Estimates for ideal, clean interfaces

Within estimated r2SCAN+rVV10, a film of Nb(100) on ScPd3(110) is found to have a separation work of 4.11 J/m^2.
a film of Co2MnGa(110) on La2TiO5(001) was studied in estimated r2SCAN+rVV10 (remark: this method failed a lab check: work of separation), where its separation work equals 1.87 J/m^2.
Within estimated r2SCAN+rVV10, Imm2 Cu2SnTe3(010) on Fm-3m CaO(100) (remark: this method failed a lab check: work of separation) is found to have a separation work of 0.37 J/m^2.
Within estimated r2SCAN+rVV10, a film of ZrRu(111) on AlB2-type YSi2(11-20) is found to have a separation work of 3.9 J/m^2.